These calculated values have been blurred a little, so none is exact.

This section concerns the Zn<sub>0.375</sub>Mg<sub>0.625</sub>S<sub>0.5625</sub>Te<sub>0.4375</sub>/ZnTe<sub>0.8125</sub>S<sub>0.1875</sub> interface grown on InP(001), whose VBM of Zn<sub>0.375</sub>Mg<sub>0.625</sub>S<sub>0.5625</sub>Te<sub>0.4375</sub> relative to ZnS<sub>0.1875</sub>Te<sub>0.8125</sub> in approximate HSE06+SOC is about -0.8 eV.
Estimated Schottky barrier to the valence band for the 6H-SiC (0001)–YSb interface (remark: this method failed its lab check) (approximate r2SCAN with HSE06 band edges): about 2.1 eV.
We report the approximate HSE06 highest transition state energy for dopant hopping for the fluorine–vacancy pair moving on the oxygen sublattice in Al<sub>2</sub>O<sub>3</sub> (C2/m, #12, θ-phase, singly positive) (remark: At the highest saddle the closed shell isn't the lowest electronic state) as 4.36 eV.
With the approximate r2SCAN+rVV10 functional, the work of separation for hexagonal ZnS (0001)A [4H polytype] with a RuAl (111) overlayer (remark: this method failed a lab check: work of separation) works out to 2.5 J/m^2.
Entry for substitutional B on Ge or Si sites at the Si<sub>0.5</sub>Ge<sub>0.5</sub>/Si(001) interface (1.69×10¹⁴ cm⁻²) (remark: the alloy is an ordered stand-in): approximate r2SCAN interface segregation energy E<sub>seg</sub> with respect to bulk Si = about -0.19 eV.
